According to ML-r²SCAN+U, Y$_{2}$Mg$_{15}$Ta$_{7}$SiAu$_{7}$O$_{48}$ (R3, #146) has a hydrostatic bulk modulus of 154 GPa.